Machine-learning estimates for materials that may not exist:

Within ML-r2SCAN+rVV10, a (001)-oriented surface of LaZnAl [Pnma] is found to have a surface energy per unit area of 1.27 J/m2. A (100)-oriented surface of sodium tetraselenoantimonate [I4̄3m] was studied in ML-r2SCAN+rVV10, where its surface energy per unit area equals 0.34 J/m2. Within ML-r2SCAN, a (001)-oriented surface of Hf₄ZrC₄ [Cm] is found to have a surface energy per unit area of 2.35 J/m2. Within ML-r2SCAN, the (0001) surface of Ba3Y4O9 [R32] is found to have a surface energy per unit area of 1.19 J/m2. A (021)-oriented surface of Sc₄Cu₂Pd₂Pt₁₃ [Pbam] was studied in ML-r2SCAN, where its surface energy per unit area equals 1.90 J/m2. Within ML-r2SCAN, a (100)-oriented surface of CaPb₂TeO₆ [P2₁/c] is found to have a surface energy per unit area of 0.66 J/m2. A (101)-oriented surface of BeNi₂Pt₂ [P4/m] was studied in ML-r2SCAN, where its surface energy per unit area equals 2.08 J/m2. Within ML-r2SCAN, a (132)-oriented surface of lanthanum stannate [C2/m] is found to have a surface energy per unit area of 0.88 J/m2. Within ML-r2SCAN+rVV10, a (101̄)-oriented surface of MoSnO₄ [P2/c] is found to have a surface energy per unit area of 1.00 J/m2. The (100) surface of Fr2AgAsBr6 [Fm-3m] was studied in ML-r2SCAN+rVV10, where its surface energy per unit area equals 0.28 J/m2. Within ML-r2SCAN, a (111)-oriented surface of Zr₃TaRe₄ [Im3̄m] is found to have a surface energy per unit area of 2.96 J/m2. Within ML-r2SCAN, the (102) surface of Y6HfTaN4 [I-42m] is found to have a surface energy per unit area of 1.39 J/m2. Within ML-r2SCAN, a (001)-oriented surface of Rh₃Pt₄Al [Pmmm] is found to have a surface energy per unit area of 2.04 J/m2. A (101̄1)-oriented surface of KMg₂ [P6₃/mmc] was studied in ML-r2SCAN, where its surface energy per unit area equals 0.39 J/m2. The (100) surface of Ag2SnF6 [P42/mnm] was studied in ML-r2SCAN, where its surface energy per unit area equals 0.31 J/m2. A (111)-oriented surface of Mg₄PbTi₁₅N₂₀ [P4/m] was studied in ML-r2SCAN, where its surface energy per unit area equals 1.34 J/m2. A (111)-oriented surface of Ra₂U₃O₁₁ [Cm] was studied in ML-r2SCAN+U, where its surface energy per unit area equals 0.63 J/m2. Within ML-r2SCAN, a (201̄)-oriented surface of Zn₂Sn₂Sb₃P [C2] is found to have a surface energy per unit area of 0.56 J/m2. The (10-10) surface of LaPdAlSi2 [P31m] was studied in ML-r2SCAN, where its surface energy per unit area equals 1.21 J/m2. Within ML-r2SCAN, a (311̄)-oriented surface of KAg₃Se₂ [C2/m] is found to have a surface energy per unit area of 0.30 J/m2. Within ML-r2SCAN, a (101̄2)-oriented surface of PaScIr [P6̄2m] is found to have a surface energy per unit area of 1.54 J/m2. A (211)-oriented surface of dipotassium monoxide [Fm3̄m] was studied in ML-r2SCAN, where its surface energy per unit area equals 0.35 J/m2. Within ML-r2SCAN+U, a (201̄)-oriented surface of AlTeO₄ [C2/m] is found to have a surface energy per unit area of 0.74 J/m2. Within ML-r2SCAN+rVV10, the (11-2) surface of B7FeAs8 [C2] is found to have a surface energy per unit area of 1.45 J/m2.